Neural-network predictions for materials that may not exist

ML-HSE run on monoclinic Ba3InTi2O9 in P2_1 finished: estimated band gap E_g = 0.31 eV